At the ML-DD-RSH-CAM level, a substitutional aluminum impurity at the beryllium site in Be2TaBO6 (Ibam) (remark: further charges may be stable) shows a transition level above valence band (+1/0) of 5.87 eV.
According to ML-r²SCAN+rVV10 with HSE06 band edges, a cadmium vacancy in ordered CdGeSb1.5P0.5 (C2) (remark: further charges may be stable) has a transition level above valence band (+1/0) of 0.02 eV.
At the ML-hybrid DFT (HSE06) level, a substitutional fluorine impurity at the tellurium site in Ag2CdSnTe4 (Pc) (remark: further charges may be stable) shows a transition level above valence band (+1/0) of 0.58 eV.
At the ML-hybrid DFT (HSE06) level, a substitutional lithium impurity at the magnesium site in MgV2O6 (magnesium metavanadate) (C2/m) (remark: further charges may be stable) shows a transition level above valence band (+1/0) of 0.78 eV.
At the ML-r²SCAN with HSE06 band edges level, a substitutional tungsten impurity at the tantalum site in BiTa7O19 (P-6c2) (remark: further charges may be stable) shows a transition level above valence band (+1/0) of 3.39 eV.
At the ML-r²SCAN with HSE06 band edges level, a substitutional hafnium impurity at the yttrium site in Y2O2S (yttrium oxysulphide) (P-3m1) (remark: further charges may be stable) shows a transition level above valence band (+1/0) of 3.84 eV.
According to ML-DD-RSH-CAM, a selenium antisite on the tin site in SnSe2 (tin(IV) selenide) (P-3m1) (remark: further charges may be stable) has a transition level above valence band (+1/0) of 0.24 eV.
At the ML-hybrid DFT (HSE06) level, interstitial S in Ca3ZnCd2As2S10 (P-43m) (remark: further charges may be stable) shows a transition level above valence band (+1/0) of 0.54 eV.
According to ML-hybrid DFT (HSE06), a substitutional fluorine impurity at the selenium site in ordered Sn0.75Ge0.25Se (Pm) (remark: further charges may be stable) has a transition level above valence band (+1/0) of 0.98 eV.
According to ML-r²SCAN+rVV10 with HSE06 band edges, an arsenic antisite on the aluminum site in GaAl2As3 (P3m1) (remark: further charges may be stable) has a transition level above valence band (+1/0) of 0.99 eV.
At the ML-r²SCAN+rVV10 with HSE06 band edges level, a substitutional vanadium impurity at the sulfur site in Li5YS4 (C2/m) (remark: further charges may be stable) shows a transition level above valence band (+1/0) of 1.97 eV.
According to ML-r²SCAN with HSE06 band edges, a native oxygen interstitial in Tm11O15N (P1) (remark: further charges may be stable; 4f levels left out) has a transition level above valence band (+1/0) of 0.51 eV.